ML estimates for real and hypothetical materials:

Calculations on monoclinic La4BiS7 (Cm, no. 8) with ML-DFT-r2SCAN yield an ε_1 at 633 nm of 7.
Calculations on orthorhombic Ni2RuZn3 (Cmcm, no. 63) with ML-DFT-r2SCAN yield an ε_1 at 633 nm of -7.
Calculations on orthorhombic Zr2CuZn (Pmma, no. 51) with ML-DFT-r2SCAN yield an ε_1 at 633 nm of 2.
With ML-r2SCAN+rVV10, we obtain for hexagonal SrCaPd2Sb2 (P6_3/mmc, no. 194) an ε_1 at 633 nm of 3.
Calculations on RhBi3 (Im-3) with ML-DFT-r2SCAN yield an ε_1 at 633 nm of 0.
Calculations on tetragonal FeAgZn (P4/nmm, no. 129) with ML-DFT-r2SCAN yield an ε_1 at 633 nm of -9.
With ML-DFT-r2SCAN, we obtain for orthorhombic YRh5Ge3 (Cmcm, no. 63) an ε_1 at 633 nm of 0.
Calculations on ScMgGa (P-6m2) with ML-DFT-r2SCAN yield an ε_1 at 633 nm of -1.
With ML-DFT-r2SCAN, we obtain for Mg4Rh3Zn (I4/mmm) an ε_1 at 633 nm of -11.
With ML-DFT-r2SCAN, we obtain for Ni13Ga9 (C2/m) an ε_1 at 633 nm of -7.
With ML-r2SCAN+rVV10, we obtain for Sr5Y3Hf3C6 (Pmm2) an ε_1 at 633 nm of 2.
Calculations on rhombohedral Ba10Si10Pd2Pt3 (R-3m, no. 166) with ML-DFT-r2SCAN yield an ε_1 at 633 nm of 5.
With ML-DFT-r2SCAN, we obtain for rhombohedral Ru3Ge (R-3m, no. 166) an ε_1 at 633 nm of -5.
Calculations on hexagonal CoNb3 (P-6m2, no. 187) with ML-DFT-r2SCAN yield an ε_1 at 633 nm of -8.
Calculations on tetragonal Pt5ZnSn (P4/mmm, no. 123) with ML-DFT-r2SCAN yield an ε_1 at 633 nm of -7.
With ML-DFT-r2SCAN, we obtain for rhombohedral NaTi3Ru3AlBi (R-3m, no. 166) an ε_1 at 633 nm of 14.
Calculations on tetragonal CoNiBe2 (P4/mmm, no. 123) with ML-DFT-r2SCAN yield an ε_1 at 633 nm of -5.
Calculations on Tm3Co2Si3 (Cmcm) with ML-DFT-r2SCAN yield an ε_1 at 633 nm of 4.
With ML-DFT-r2SCAN, we obtain for Cr4InAlC2 (P-6m2) an ε_1 at 633 nm of 6.
Calculations on orthorhombic BaMgPd (Pnma, no. 62) with ML-DFT-r2SCAN yield an ε_1 at 633 nm of -5.
With ML-DFT-r2SCAN, we obtain for EuIn3Rh4 (P4/mmm) an ε_1 at 633 nm of 0.
With ML-DFT-r2SCAN, we obtain for rhombohedral ScNb26Al7W6 (R-3m, no. 166) an ε_1 at 633 nm of -3.
Calculations on tetragonal Co2RhCuN (P4/mmm, no. 123) with ML-DFT-r2SCAN yield an ε_1 at 633 nm of -2.
With ML-DFT-r2SCAN, we obtain for Sr3SnO (Pm-3m) an ε_1 at 633 nm of 10.
Calculations on trigonal FeIrHg2 (P-3m1, no. 164) with ML-DFT-r2SCAN yield an ε_1 at 633 nm of -2.
With ML-DFT-r2SCAN, we obtain for RhAl5 (P-1) an ε_1 at 633 nm of -1.
With ML-DFT-r2SCAN, we obtain for Nb6VPd (I4/mmm) an ε_1 at 633 nm of -12.
With ML-DFT-r2SCAN, we obtain for hexagonal Ca4NbCoIr6 (P6_3/mmc, no. 194) an ε_1 at 633 nm of -3.
With ML-DFT-r2SCAN, we obtain for Sc3Al4Zn2Rh9 (P4/mmm) an ε_1 at 633 nm of 0.
With ML-DFT-r2SCAN, we obtain for cubic ScMn2 (Fd-3m, no. 227) an ε_1 at 633 nm of -3.
Calculations on sillenite Bi12AlO20 with ML-DFT-r2SCAN yield an ε_1 at 633 nm of 6.
With ML-DFT-r2SCAN, we obtain for orthorhombic WCr3B4 (Imm2, no. 44) an ε_1 at 633 nm of 1.